Estimated by a model fitted to DFT

Q: What does estimated HSE06 give for an extra O atom between lattice sites directly beside Fe on the Ga sublattice in wurtzite GaN (space group P63mc)?
A: The binding energy (positive if they attract) (Fermi level at the conduction band's bottom) is -0.03 eV.

Task: estimate the ML-HSE06 result for the Au_Si-Ni_i complex in diamond cubic Si (space group Fd-3m).
Answer: reaction energy gain for Au_Si(+1) + Ni_i(0) → Au_Si–Ni_i(+1) 0.64 eV

Task: estimate the ML-predicted HSE06 result for a nearest-neighbor pair of La replacing an In atom and Ga in place of one In atom in bixbyite In2O3.
Answer: complex binding energy, Ga_In(0) + La_In(0) → Ga_In–La_In(0) 0.16 eV

Task: estimate the ML-estimated HSE06 result for substitutional C on the Al sublattice paired with a Na atom at an interstitial site in corundum (Al2O3).
Answer: binding energy of the complex formed via C_Al(-3) + Na_i(0) → C_Al–Na_i(-3) 3.71 eV

Q: What does surrogate HSE06 give for a complex of one As atom in place of a host Si atom and N occupying one Si site at nearest-neighbour separation in 3C-SiC (space group F-43m)?
A: The binding energy of the 0 complex is 0.48 eV.

Q: What does ML-HSE06 give for Te on N's site next to a vacancy of N in beta-Si3N4 (space group P63/m)?
A: The binding energy (positive if they attract) (Te_N(-1) + v_N(-1) → Te_N–v_N(-2)) is 2.64 eV.

Task: estimate the estimated HSE06 result for a complex of Be at an interstitial site and Te substituting for O at nearest-neighbour separation in cubic Y2O3 (space group Ia-3).
Answer: binding energy (positive if they attract) (between neutral defects) 0.65 eV

Q: What does ML-estimated HSE06 give for a nearest-neighbor pair of a Cu_i interstitial and a Se_O substitution in rock-salt MgO?
A: The binding energy when E_F lies at the valence band's top is -1.45 eV.

Task: estimate the surrogate HSE06 result for Fe on La's site next to Sc on La's site in hexagonal La2O3.
Answer: binding energy in the neutral charge state 0.14 eV

Task: estimate the ML-estimated HSE06 result for a nearest-neighbor pair of Re replacing a Cu atom and Na at a Cu site in cuprite Cu2O.
Answer: binding energy when E_F lies at the conduction band's bottom 0.11 eV

Q: What does ML-predicted HSE06 give for the Te-on-C substitution with a single O atom replacing C as its nearest neighbour in C (space group Fd-3m)?
A: The complex binding energy for total charge 0 is 5.64 eV.

Q: What does estimated HSE06 give for Ge on Si's site next to interstitial Li in α-quartz SiO2?
A: The binding energy (positive if they attract) (between neutral defects) is 1.8 eV.